Provenance: each value below was estimated by a machine-learned model emulating the named method, and none was calculated or measured. Some random noise has been added.

The ML-r²SCAN functional places the segregation energy (best interface site versus semiconductor bulk, negative values favour pile-up) for the H interstitial at the junction of PtTe₂ and Si(110) (remark: an idealized interface) at -1.8 eV.
Applied to substitutional C on the Si site at the interface between Zr₅Ge₃ (Mn5Si3 type) and SiGe(110) (remark: an idealized interface), ML-r²SCAN gives the segregation energy (best interface site versus semiconductor bulk, negative values favour pile-up) as -1.9 eV.
Property: interface segregation energy; system: Sn on the Ge sublattice at the NbNi₃ (relaxed from COD 1522733)/Ge(111) interface (remark: an idealized interface); ML-r²SCAN value: -0.25 eV.
The ML-r²SCAN energy of segregation (dopant at the optimal interface site minus dopant in the semiconductor) for Bi substituting for Si where Ti meets SiGe(110) (remark: an idealized interface) is -0.91 eV.
ML-r²SCAN puts the segregation energy for a single C atom replacing Si at an interface site in the WGe₂ (MoSi2 type)/Si(110) stack (remark: an idealized interface) at -0.6 eV.
The ML-r²SCAN segregation energy (final minus initial energy as the dopant leaves the semiconductor interior for the best interface site) for a substitutional B atom placed at the Pt₃Sn (relaxed from COD 1523555)-on-Ge(001) interface (remark: an idealized interface) is -0.2 eV.
